Estimates for ideal, clean interfaces

surrogate r²SCAN+rVV10 gives Im-3m Nb(110) on F-43m ScAuSn(100) (remark: this method failed a lab check: work of separation) a work of separation of 2.58 J/m².